About these data: all values are estimated by a machine-learned model of the named method and are neither calculated nor measured. Some random noise has been added.

The table lists the ML-HSE06 neutral complex binding energy for a single Br atom replacing O and the N interstitial in adjacent positions in the zircon, ZrSiO4 lattice as 3.4 eV.
Density functional theory with ML-HSE06 puts the binding energy (cost of moving the two defects far apart, all species neutral) for interstitial Cl immediately neighbouring the Ca_Ti substitutional defect in SrTiO3 at about 0.85 eV.
Estimated defect-defect binding energy for the 1NN complex of Nb at a site normally held by Al with C occupying one Al site in LaAlO3 (R-3c) (remark: all defects neutral) (ML-HSE06): 0.2 eV.
This section concerns Ca on the Mg sublattice and a single Li interstitial side by side in rock-salt MgO, whose pair binding energy (energy of the isolated neutral defects minus that of the neutral pair) in ML-HSE06 is 1.02 eV.
Our ML-HSE06 estimate of the complex binding energy (sum of the two neutral formation energies minus that of the neutral pair) for the nearest-neighbour configuration of substitutional Al on the Ga site and the Cd_Ga substitutional defect in β-Ga2O3 is 0.4 eV.
For the neutral binding energy (referenced to the two isolated neutral defects, positive if pairing is favoured) for a complex of the F_O substitutional defect and the Sr_Si substitutional defect at nearest-neighbour separation in orthorhombic Si2N2O, the ML-HSE06 value is about 6.40 eV.
The short answer is that the ML-HSE06 pair binding energy (energy of the isolated neutral defects minus that of the neutral pair) for the 1NN complex of one Cl atom in an interstitial position with the Al-on-Ti substitution in rutile TiO2 is about 1.55 eV.
Property: defect binding energy (pair and separate parts all uncharged, positive means bound); system: a complex of an added Fe atom on top of the layer and an added Ru atom on top of the layer at nearest-neighbour separation in monolayer MoS2; ML-HSE06 value: about 2.57 eV.
For the neutral-pair binding energy for W at a site normally held by B and the Li interstitial in adjacent positions in the bulk hexagonal BN lattice, the ML-HSE06 value is 1.96 eV.
The predicted pair stabilization energy (energy saved by combining two neutral defects into a neutral complex) for a defect pair in bulk 2H-MoS2 with the H_S substitutional defect next to an interstitial Hf atom, using ML-HSE06, is 1.2 eV.
According to ML-HSE06, the pair binding strength (energy by which the neutral pair lies below its separate neutral constituents) for substitutional Zr on the Zn site and the Pt-on-Zn substitution in adjacent positions in the zinc-blende ZnSe lattice equals 2.1 eV.
Method: ML-HSE06; property: neutral complex binding energy; structure: the nearest-neighbour configuration of the As vacancy and Mg substituting for Ga in In0.5Ga0.5As, with In and Ga in alternate (001) planes (the real alloy is mostly random); value: about 1.4 eV.
Our ML-HSE06 estimate of the defect-defect binding energy for H occupying one Sb site and N at an interstitial site on neighbouring sites in GaSb (F-43m) (remark: all defects neutral) is about 3.2 eV.
